ML estimates for known or invented materials (not first-principles results).

[ML-r2SCAN] crystalline Mo3NbN4/a-SiO2 (remark: a learned potential made the glass; this method failed a lab check): gate electrode EWF = 3.68 eV
[ML-r2SCAN] Ag3V/a-Al2O3 (remark: a learned potential made the glass; this method failed a lab check): gate electrode EWF = 4.08 eV
[ML-r2SCAN] CaCu on amorphous HfO2 (remark: a learned potential made the glass; this method failed a lab check): gate electrode EWF = 3.28 eV
[ML-r2SCAN] crystalline Hf3ScN4/a-ZrO2, with 4.5 interfacial O atoms per nm² (remark: a learned potential made the glass; this method failed a lab check): gate electrode EWF = 3.79 eV
[ML-r2SCAN] Ta3Pb/a-SiO2 (remark: a learned potential made the glass; this method failed a lab check): gate electrode EWF = 4.27 eV
[ML-r2SCAN] crystalline TiV/a-Al2O3 (remark: a learned potential made the glass; this method failed a lab check): gate electrode EWF = 3.67 eV
[ML-r2SCAN] crystalline Ru3Rh/a-Al2O3, with 4.5 interfacial O atoms per nm² (remark: a learned potential made the glass; this method failed a lab check): gate electrode EWF = 5.63 eV
[ML-r2SCAN] crystalline HfTi on amorphous HfO2 with 4.5 O/nm² between them (remark: a learned potential made the glass; this method failed a lab check): gate electrode EWF = 3.55 eV
[ML-r2SCAN] I/a-ZrO2 (remark: a learned potential made the glass; this method failed a lab check): gate electrode EWF = 4.40 eV
[ML-r2SCAN] largely disordered Cu3Zr on amorphous HfO2 (remark: a learned potential made the glass; this method failed a lab check): gate electrode EWF = 3.72 eV
[ML-r2SCAN] crystalline Pt3Ru on amorphous HfO2 with 4.5 O/nm² between them (remark: a learned potential made the glass; this method failed a lab check): gate electrode EWF = 5.86 eV
[ML-r2SCAN] crystalline Hf3TaC4 on amorphous HfO2 with 4.5 O/nm² between them (remark: a learned potential made the glass; this method failed a lab check): gate electrode EWF = 3.58 eV
[ML-r2SCAN] crystalline HfNbN2/a-HfSiO4 (remark: a learned potential made the glass; this method failed a lab check): gate electrode EWF = 4.84 eV
[ML-r2SCAN] crystalline W3ZrN4/a-HfSiO4, with 4.5 interfacial O atoms per nm² (remark: a learned potential made the glass; this method failed a lab check): gate electrode EWF = 4.95 eV
[ML-r2SCAN] Mo3Hf/a-ZrO2 (remark: a learned potential made the glass; this method failed a lab check): gate electrode EWF = 3.90 eV
[ML-r2SCAN] Re3Ni/a-HfO2 (remark: a learned potential made the glass; this method failed a lab check): gate electrode EWF = 4.19 eV
[ML-r2SCAN] crystalline NbTaN2/a-HfSiO4, with 7 interfacial O atoms per nm² (remark: a learned potential made the glass; this method failed a lab check): gate electrode EWF = 5.73 eV
[ML-r2SCAN] crystalline V3LuN4 on amorphous Al2O3 (remark: a learned potential made the glass; this method failed a lab check): gate electrode EWF = 3.58 eV
[ML-r2SCAN] LuAl on amorphous HfO2 with 2 O/nm² between them (remark: a learned potential made the glass; this method failed a lab check): gate electrode EWF = 3.42 eV
[ML-r2SCAN] crystalline TaAuN2/a-HfO2, with 7 interfacial O atoms per nm² (remark: a learned potential made the glass; this method failed a lab check): gate electrode EWF = 5.15 eV
[ML-r2SCAN] Nb3Lu/a-ZrO2 (remark: a learned potential made the glass; this method failed a lab check): gate electrode EWF = 3.66 eV
[ML-r2SCAN] W3Co/a-ZrO2 (remark: a learned potential made the glass; this method failed a lab check): gate electrode EWF = 4.11 eV
[ML-r2SCAN] crystalline Mo3YN4 on amorphous ZrO2 with 7 O/nm² between them (remark: a learned potential made the glass; this method failed a lab check): gate electrode EWF = 4.60 eV
[ML-r2SCAN] largely disordered Tc3Sr on amorphous HfO2 with 7 O/nm² between them (remark: a learned potential made the glass; this method failed a lab check): gate electrode EWF = 3.64 eV
[ML-r2SCAN] Pt3Cd/a-Al2O3 (remark: a learned potential made the glass; this method failed a lab check): gate electrode EWF = 4.73 eV
[ML-r2SCAN] crystalline Ir3Ni/a-Al2O3, with 7 interfacial O atoms per nm² (remark: a learned potential made the glass; this method failed a lab check): gate electrode EWF = 6.37 eV
[ML-r2SCAN] crystalline Sc3Zr/a-HfO2 (remark: a learned potential made the glass; this method failed a lab check): gate electrode EWF = 3.43 eV
[ML-r2SCAN] Al3Ti/a-Al2O3, with 4.5 interfacial O atoms per nm² (remark: a learned potential made the glass; this method failed a lab check): gate electrode EWF = 3.65 eV
[ML-r2SCAN] largely disordered TcZr on amorphous Al2O3 (remark: a learned potential made the glass; this method failed a lab check): gate electrode EWF = 3.68 eV
[ML-r2SCAN] crystalline ZrN/a-SiO2 (remark: a learned potential made the glass; this method failed a lab check): gate electrode EWF = 3.12 eV
[ML-r2SCAN] crystalline Hf3Ta on amorphous HfSiO4 with 7 O/nm² between them (remark: a learned potential made the glass; this method failed a lab check): gate electrode EWF = 3.89 eV
[ML-r2SCAN] crystalline HfCaN2/a-HfSiO4, with 7 interfacial O atoms per nm² (remark: a learned potential made the glass; this method failed a lab check): gate electrode EWF = 4.02 eV